None of the values below was calculated or measured; each is a machine-learned estimate of what the named method would yield. Some random noise has been added.

Estimated r2SCAN | interstitial Co sitting between the Pd5In3 (relaxed from COD 1539292) film and the Ge(001) surface (remark: an idealized interface) | interface segregation energy (referenced to the dopant inside the semiconductor, negative if the best interface site attracts it) | -2.02 eV
For the first-neighbour pair formed by C at a site normally held by O and one vanadium atom in an interstitial position in Si2N2O (Cmc21), estimated HSE06 gives the neutral complex binding energy as about 5.7 eV.
The estimated r2SCAN data give the interfacial dopant segregation energy for the Ta interstitial at the Si(111) face beneath a layer of Mo8P5 (relaxed from COD 1527600) (remark: an idealized interface) as -2.4 eV.
The short answer is that the estimated r2SCAN interface segregation energy for substitutional Sn located at the Si(001)/Hf3Si2 (U3Si2 type) boundary (remark: an idealized interface) is -0.23 eV.
The estimated r2SCAN value of the segregation energy (best interface site versus semiconductor bulk, negative values favour pile-up) for Hf at an interstitial site at the junction of amorphous SnO2 and Si(001) (remark: an idealized interface; a learned potential made the glass) is about -6.11 eV.
With the estimated r2SCAN functional, the interface segregation energy (lowest-energy interface site minus semiconductor bulk site) for an interface between ScRh3 (relaxed from COD 2310176) and Si(110) containing interstitial vanadium (remark: an idealized interface) works out to about -2.2 eV.
At the estimated r2SCAN level, the interfacial segregation energy for an interstitial Ni atom at an interface site in the amorphous Hf0.6Mg0.4O1.6/Si(001) stack (remark: an idealized interface; a learned potential made the glass) is 0.2 eV.
For the solute segregation energy (energy with the dopant at its preferred interface site less that with it in the semiconductor) of interstitial Na at the interface that Ge(001) forms with amorphous Zr0.8Sc0.2O1.9 (remark: an idealized interface; a learned potential made the glass), estimated r2SCAN yields about -2.9 eV.
Estimated r2SCAN puts the film-substrate work of separation (including relaxation, with the impurity remaining on the surface where it is more stable) for the Al(001)/LaScO3(100) (orthorhombic perovskite structure) stack with P at an areal density of 4.4 nm^-2 between the layers (remark: not checked against measurements) at 1.1 J/m2.
